Estimated by a model fitted to DFT

| Crystal | Symmetry | Case | Method | Remark | Result |
|---|---|---|---|---|---|
| wurtzite aluminum nitride | #186 | manganese–zirconium defect pair (MnAl–ZrAl) | surrogate DFT-HSE06 | - | Eb (Mn_Al⁻¹ + Zr_Al⁰ ⇌ (Mn_Al–Zr_Al)⁻¹, positive = bound) 0.49 eV |
| o-hafnium oxide | #29 | carbon–chromium defect pair (C_Hf–Crᵢ) | ML-predicted DFT-HSE06 | shallow levels aren't counted | triple donor level (+3/+2) above Ev 2.14 eV |
| rhombohedral lanthanum aluminate | - | carbon–sulfur defect pair (CAl–SO) | ML-predicted DFT-HSE06 | shallow levels aren't counted | transition level (+7/+5) above Ev 0.3 eV |
| 4H-silicon carbide | #186 | oxygen–scandium defect pair (OC–ScC) | estimated DFT-HSE06 | - | Eb (EF at the VBM, positive = bound) -0.31 eV |
| beta-silicon nitride | - | lanthanum–selenium defect pair (LaSi–SeN) | ML-DFT-HSE06 | - | Eb (EF at midgap, positive = bound) 0.93 eV |
| zinc blende aluminum arsenide | - | sodium–copper defect pair (Na_Al–Cuᵢ) | ML-estimated DFT-HSE06 | shallow levels aren't counted | acceptor level (0/-1) above Ev 0.44 eV |
| zirconium silicate | #141 | selenium–zinc defect pair (SeO–ZnZr) | ML-estimated DFT-HSE06 | shallow levels aren't counted | transition level (+4/+3) above Ev 0.18 eV |
| bixbyite indium oxide | - | beryllium–sodium defect pair (Be_In–Naᵢ) | ML-predicted DFT-HSE06 | shallow levels aren't counted | donor level (+1/0) below Ec 1.83 eV |
| cubic diamond (carbon) | - | bismuth–nitrogen defect pair (BiC–NC) | ML-DFT-HSE06 | - | Eb (Bi_C⁰ + N_C⁰ ⇌ (Bi_C–N_C)⁰, positive = bound) 3.43 eV |
| quartz-type germanium dioxide | - | iodine–phosphorus defect pair (IO–PGe) | ML-DFT-HSE06 | - | Eb (neutral defects, positive = bound) 2.06 eV |
| zinc blende indium phosphide | #216 | gallium–chromium defect pair (Ga_P–Crᵢ) | ML-predicted DFT-HSE06 | shallow levels aren't counted | double donor level (+2/+1) above Ev 0.27 eV |
| monoclinic zirconia | #14 | iodine diffusing interstitially, charge state +1 | estimated DFT-r2SCAN | - | migration barrier 1.82 eV |
| 2H-WSe2 | P63/mmc | As on Se's site next to interstitial vanadium (V, which isn't a vacancy) | surrogate DFT-HSE06 | - | Eb (As_Se⁻¹ + vanadiumᵢ⁺² ⇌ (As_Se–vanadiumᵢ)⁺¹, positive = bound) 1.01 eV |
| sinoite (disilicon dinitride oxide) | - | boron–zinc defect pair (BSi–ZnSi) | ML-estimated DFT-HSE06 | shallow levels aren't counted | double acceptor level (-1/-2) above Ev 2.05 eV |
| diamond cubic silicon | #227 | palladium–iron defect pair (Pd_Si–Feᵢ) | surrogate DFT-HSE06 | - | Eb (Pd_Si⁰ + Feᵢ⁰ ⇌ (Pd_Si–Feᵢ)⁰, positive = bound) 0.98 eV |
| wurtzite gallium nitride | - | hafnium–niobium defect pair (HfGa–NbGa) | ML-predicted DFT-HSE06 | shallow levels aren't counted | triple donor level (+3/+2) above Ev 1.56 eV |